Estimated by a model fitted to DFT

formula	functional	remark	ideal work of separation [J/m^2]
Pt3Sn(111) on Ti-ended PbTiO3(100) (tetragonal perovskite structure)	ML-estimated r2SCAN+rVV10	this method failed a lab check: a work of adhesion's change between two substrates	1.1
tetragonal WB(001) deposited on hexagonal CuS(0001)	ML-estimated r2SCAN+rVV10	-	2.22
tetragonal HfSiS(001) deposited on cubic BaMoO3(100)	ML-estimated r2SCAN+rVV10	-	1.03
β′-NbRu(101) deposited on L10 MnPt(001)	ML-estimated r2SCAN+rVV10	-	4.21
tetragonal TiH2(101) deposited on cubic SrF2(111)	ML-estimated r2SCAN+rVV10	this method failed a lab check: work of separation	0.35
α-SeO2(100) deposited on SiO2(101) (P41212)	ML-estimated r2SCAN+rVV10	-	2.07
cubic BaMoO3(111) deposited on monoclinic Pt3Si(11-1)	ML-estimated r2SCAN+rVV10	-	3.78
cubic TiW(111) [bcc (111)] deposited on fcc Th(111)	ML-estimated r2SCAN+rVV10	-	3.45
hexagonal WC(11-20) deposited on orthorhombic ZrSi(001)	ML-estimated r2SCAN+rVV10	-	4.46
I4/m Ga2Te5(100) on Pnma PbBr2(001)	ML-estimated r2SCAN+rVV10	-	0.23
orthorhombic ZrGe2(010) deposited on orthorhombic antiperovskite Ba3GeO(010)	ML-estimated r2SCAN+rVV10	this method failed a lab check: work of separation	1.2
orthorhombic Zn2SnO4(001) [spinel (100)] deposited on cubic MgRh2O4(100)	ML-estimated r2SCAN+rVV10	-	2.21